Surrogate-model predictions

* Pnma TlAgTe(100) with a P63/mmc Ru(10-10) overlayer: estimated r²SCAN+rVV10 (remark: this method failed a lab check: work of separation) work of separation per unit area 1.9 J m⁻²
* Pnma CaSnO3(100) with a R-3c LaAlO3(11-20) overlayer: estimated r²SCAN+rVV10 work of separation per unit area 3.7 J m⁻²
* Fm-3m Li2S(110) with a Pbca PdSe2(001) overlayer: estimated r²SCAN+rVV10 work of separation per unit area 0.3 J m⁻²
* P-3m1 SrMg2Sb2(0001) on R-3m RbLaO2(0001): estimated r²SCAN+rVV10 work of separation per unit area 0.2 J m⁻²
* Fm-3m NiSi2(110) on R-3c Ni3C(10-14): estimated r²SCAN+rVV10 work of separation per unit area 3.8 J m⁻²
* Pm-3m KMgH3(100) with a F-43m BeTe(100) overlayer: estimated r²SCAN+rVV10 work of separation per unit area 1.1 J m⁻²
* P6/mmm TiB2(10-12) on Cmcm FeAl6(100): estimated r²SCAN+rVV10 work of separation per unit area 3.3 J m⁻²
* C2/m TaTe2(20-1) with an Im-3m V(111) overlayer: estimated r²SCAN+rVV10 work of separation per unit area 1.9 J m⁻²
* P63/mmc Tc(10-10) with a Cmcm TaB(010) overlayer: estimated r²SCAN+rVV10 work of separation per unit area 5.6 J m⁻²
* Ccce AuSn4(001) with a Pm-3m Ti3AlN(111) overlayer: estimated r²SCAN+rVV10 work of separation per unit area 2.5 J m⁻²
* Im-3m Cs(110) with a Pnma Co2Si(001) overlayer: estimated r²SCAN+rVV10 work of separation per unit area 1 J m⁻²
* P63/mmc Ta2GaC(0001) on R-3c RhF3(0001): estimated r²SCAN+rVV10 (remark: this method failed a lab check: work of separation) work of separation per unit area 5 J m⁻²
* F-43m CuI(100) on Fm-3m NaBr(100): estimated r²SCAN+rVV10 work of separation per unit area 0.3 J m⁻²
* I41/a CaWO4(112) with a P63/mmc AgCoO2(0001) overlayer: estimated r²SCAN+rVV10 work of separation per unit area 0.8 J m⁻²
* Cmc21 Mg2PN3(100) with a P-62m Pd2Ge(11-21) overlayer: estimated r²SCAN+rVV10 (remark: this method failed a lab check: work of separation) work of separation per unit area 1.4 J m⁻²
* Fd-3m LaRh2(111) with a P63/mmc Dy(0001) overlayer: estimated r²SCAN+rVV10 work of separation per unit area 2.8 J m⁻²
* P63/mmc Mo2GaC(0001) with a Pm-3m LaB6(111) overlayer: estimated r²SCAN+rVV10 work of separation per unit area 4 J m⁻²
* P-4m2 HgCdTe2(001) [zincblende (100)] with a R-3m HgIn(11-20) overlayer: estimated r²SCAN+rVV10 (remark: this method failed a lab check: work of separation) work of separation per unit area 0.7 J m⁻²
* P6/mmm ScB2(0001) with a Fm-3m YB12(111) overlayer: estimated r²SCAN+rVV10 work of separation per unit area 7.3 J m⁻²
* V(110) coating on LaB6(111): estimated r²SCAN+rVV10 (remark: this method has passed no lab check, and failed one on pairs that react) interface separation energy 3.6 J m⁻²
* Pm-3m CsCl(110) with a Pm-3m BaSnO3(110) overlayer: estimated r²SCAN+rVV10 work of separation per unit area 0.8 J m⁻²
* Pm-3m MgPd(110) on P41212 TeO2(101): estimated r²SCAN+rVV10 (remark: this method failed a lab check: work of separation) work of separation per unit area 1.8 J m⁻²
* R-3m Sr2NI(0001) with a Pnma IrSi(011) overlayer: estimated r²SCAN+rVV10 (remark: this method failed a lab check: work of separation) work of separation per unit area 0.3 J m⁻²
* P42/mnm CoGa3(100) with a P4/mmm TiAl(001) overlayer: estimated r²SCAN+rVV10 work of separation per unit area 4.4 J m⁻²